Estimates, from a fitted model

Columns: ML-estimated melting point [K]; ML-estimated formation energy [eV per atom]
Hg12 Ho2 Na3 | 790, -0.32
InCu | 784, -0.07
Br9 Cl6 La3 Sc2 | 907, -2.36
Mg4 Ni1 | 884, -0.07
Cl4 Cs1 Lu1 (#88) | 995, -2.54
Na1 P5 | 675, -0.21
Ga1 Li1 Sb1 Te4 | 809, -0.45
Cl24 Hf3 W2 | 520, -1.48
La2RuBr9 | 828, -1.69
NdCo10Ga2 | 1438, -0.18
Gd1 Y1 | 1532, -0.09
Ag1 Sb1 | 691, 0.02
BaP2O4 | 1085, -2.62
Cl2 H5 N1 (#53) | 418, -0.65
YbRh2Sn2 | 1611, -0.76
ordered K$_{0.5}$Cs$_{0.5}$I | 859, -1.74
Nb7Pb2 | 1818, -0.09
Rb$_5$Sn$_{2.5}$In$_{0.5}$ | 842, -0.33
Pm2S3 | 2032, -2.36
ScI3 | 1009, -1.40
Co2 Mn1 | 1659, -0.12
SrPO3 | 1584, -3.07
SiEuZnSe4 | 1290, -1.21
Re3 Si4 Zr1 | 2301, -0.54